Output of a DFT surrogate for materials that may not exist.

| formula | symmetry | functional | result |
|---|---|---|---|
| Na2PtC2 | P61 | ML-r2SCAN meta-GGA | average linear thermal expansivity at T = 300 K 16.0 ppm/°C |
| Sc2AlGe3 | #69 | ML-r2SCAN, quasi-harmonic to first order | mean linear thermal expansion coefficient at 300 K from r2SCAN 15.8 ppm/°C |
| Sm4O4Se3 | #38 | ML-r2SCAN meta-GGA | average linear thermal expansivity at T = 300 K 10.4 ppm/°C |
| Gd3InO6 | #206 | ML-r2SCAN, quasi-harmonic to first order | mean linear thermal expansion coefficient at 300 K from r2SCAN 7.0 ppm/°C |
| Mn2CdAg7Ir2 | #147 | ML-r2SCAN meta-GGA | average linear thermal expansivity at T = 300 K 16.3 ppm/°C |
| TaNiGe | #62 | ML-r2SCAN, quasi-harmonic to first order | mean linear thermal expansion coefficient at 300 K from r2SCAN 8.4 ppm/°C |
| Ga3B2 | P3m1 | ML-r2SCAN meta-GGA | average linear thermal expansivity at T = 300 K 13.7 ppm/°C |
| Mn2Rh3Au3 | Cmme | ML-r2SCAN, quasi-harmonic to first order | mean linear thermal expansion coefficient at 300 K from r2SCAN 12.5 ppm/°C |